Estimated by a model fitted to DFT

Formula	Theory	Remark	Interfacial work of separation [J/m^2]
Ca2Sn(001) (Pnma) with an AgAlS2(110) (I-42d) overlayer	ML-predicted r2SCAN+rVV10	-	1.2
Ag2BaS2(10-11) (P-3m1) with a CdCN2(01-12) (R-3m) overlayer	ML-predicted r2SCAN+rVV10	-	0.6
Sr(111) deposited on scheelite-structured SrMoO4(001)	ML-predicted r2SCAN+rVV10	this method failed a lab check: a work of adhesion's change between two substrates	0.9
MgO(100) (Fm-3m) with a Ba2ZnO3(001) (C2/c) overlayer	ML-predicted r2SCAN+rVV10	-	0.8
RbO(011) (Immm) with a LiGa(110) (Fd-3m) overlayer	ML-predicted r2SCAN+rVV10	this method failed a lab check: work of separation	0.5
NbC(100) (Fm-3m) with a CoSi(100) (P2_13) overlayer	ML-predicted r2SCAN+rVV10	-	3
P63/mmc C(0001) on C2/m TaTe2(20-1)	ML-predicted r2SCAN+rVV10	-	0.3
P6/mmm BaAg5(11-21) on I4/mcm Ba3SiO5(110)	ML-predicted r2SCAN+rVV10	this method failed a lab check: work of separation	1.1